# Properties predicted by machine learning for possibly hypothetical materials (not first-principles results)

- MgSr2As2 (space group No. 36): ML-hybrid DFT (HSE06) clamped-ion dielectric permittivity ε(∞) 7.3
- PbZnNp2O8 (space group No. 65): ML-DFT (r2SCAN) clamped-ion permittivity ε_∞ computed with the r2SCAN functional 5.9
- Be4Si3GeAs4P4 (space group No. 2): ML-DFT (r2SCAN) clamped-ion dielectric permittivity ε(∞) 10
- Ga2SeS2 (space group No. 63): ML-DFT (r2SCAN) clamped-ion dielectric permittivity ε(∞) 5.7